Estimates, from a fitted model

Columns: ML-estimated band-gap energy [eV]; ML-estimated Debye temperature [kelvin]; ML-estimated high-frequency permittivity
ordered InAs₀.₇₅P₀.₂₅: 0.59 253 11.3
Ca₂.₉Lu₁.₁Bi₃: 0.25 187 13.3
Ag2Al2Bi2Cl8Se3: 1.99 162 4.86
Sb₂Fe₀.₈Co₀.₂Te: 0.17 229 23.1
MoS₁.₃₁Se₀.₆₉: 1.80 291 12.7
RbKGa₃CuSe₆ (C2/c, No. 15): 1.92 202 5.2
Eu₄P₂S: 0.88 239 8.7
Rb₀.₉K₀.₁YS₂: 3.98 294 4.41